Task: estimate the ML-r²SCAN+rVV10 result for the Pt(001)/NbB(111) (CrB structure) interface.
Answer: interlayer distance at the interface 1.68 Å

Q: What does ML-r²SCAN+rVV10 give for the Au(111)/BaWO<sub>4</sub>(101) (scheelite structure) interface?
A: The interlayer distance at the interface is 2.70 Å.

Q: What does ML-r²SCAN+rVV10 give for the Au(111)/TiAl-ended Ti<sub>3</sub>AlC(001) (antiperovskite structure) interface?
A: The interlayer distance at the interface is 2.12 Å.

Q: What does ML-r²SCAN+rVV10 give for the La(111)/ThO<sub>2</sub>(110) (fluorite structure) interface?
A: The interlayer distance at the interface is 2.64 Å.

Task: estimate the ML-r²SCAN+rVV10 result for Pb(001) on Ga-ended Ti2GaC(0001) (211 MAX structure).
Answer: interlayer distance at the interface 2.47 Å

Task: estimate the ML-r²SCAN+rVV10 result for the Cu<sub>3</sub>Au(111)/SiO<sub>2</sub>(101) (α-cristobalite structure) interface.
Answer: interlayer distance at the interface 2.53 Å

Task: estimate the ML-r²SCAN+rVV10 result for Pt3Sn(111) on MoB(112) (α-MoB structure).
Answer: interlayer distance at the interface 1.83 Å

Task: estimate the ML-r²SCAN+rVV10 result for the CuZn(110)/LiF(001) (rock salt structure) interface.
Answer: interlayer distance at the interface 2.86 Å

Q: What does ML-r²SCAN+rVV10 give for the RuAl(110)/SnO2-ended BaSnO<sub>3</sub>(001) (cubic perovskite structure) interface?
A: The interlayer distance at the interface is 1.82 Å.

Q: What does ML-r²SCAN+rVV10 give for the W(110)/ZrO<sub>2</sub>(−111) (baddeleyite structure) interface?
A: The interlayer distance at the interface is 1.50 Å.

Task: estimate the ML-r²SCAN+rVV10 result for the CuAu(101)/HfO<sub>2</sub>(210) (polar orthorhombic hafnia structure) interface.
Answer: interlayer distance at the interface 1.95 Å

Q: What does ML-r²SCAN+rVV10 give for the Li(110)/NbC(001) (rock salt structure) interface?
A: The interlayer distance at the interface is 2.01 Å.